Surrogate-model predictions

Formula, Method, Remark, Result
W(110) [Im-3m] on top of orthorhombic TlF(100), ML-estimated r2SCAN+rVV10, this method failed a lab check: work of separation, interface separation energy 0.66 J m⁻²
Rh(001) on CaMoO4(112) (scheelite structure), ML-estimated r2SCAN+rVV10, this method failed a lab check: a work of adhesion's change between two substrates, work of interfacial separation per unit area 1.08 J m⁻²